## CuY₂Ge₂O₈ in Cm
ML-r2SCAN results
energy separation to the next conduction band of the same spin: 1.8 eV

## NiMgCuF₆ in P4₂nm
ML-r2SCAN+U results
energy separation to the next conduction band of the same spin: 0.0 eV

## Nd2Cu(SeO4)2(WO3)2 in P-1
ML-r2SCAN results
energy separation to the next conduction band of the same spin: 1.5 eV

## Cu₅Cr₂O₁₈P₄ in C2
ML-r2SCAN+U results
energy separation to the next conduction band of the same spin: 0.0 eV

## UAg₂Rb₂Se₄ in C2/m
ML-r2SCAN+rVV10 results
energy separation to the next conduction band of the same spin: 0.1 eV

## CaMn(PO4)2 in C2/m
ML-r2SCAN+U+rVV10 results
energy separation to the next conduction band of the same spin: 0.1 eV

## MnTl₂Br₂Cl₄ in I4/mmm
ML-r2SCAN+U+rVV10 results
energy separation to the next conduction band of the same spin: 0.2 eV

## VCs₂F₆ in Immm
ML-r2SCAN+U+rVV10 results
energy separation to the next conduction band of the same spin: 0.0 eV